{"formula": "cubic Al2CNb3", "sg": "#213", "case": "Al–Nb exchange defect, charge: 0", "xc": "ML-DFT-r2SCAN", "energy to exchange two nearby atoms [eV]": 2.80}
{"formula": "orthorhombic BaBi2O4", "sg": "#63", "case": "T/K = 300", "xc": "ML-DFT-r2SCAN", "isotopically pure lattice thermal conductivity [W/(m K)]": 2.03}
{"formula": "orthorhombic Hf3Mg6Mn3S5Se10", "sg": "#36", "xc": "ML-r2SCAN and PBEsol+U", "static dielectric constant": 16.2}
{"formula": "orthorhombic Au4CaMg", "sg": "#38", "xc": "ML-DFT-r2SCAN", "plasma frequency [eV]": 5.62}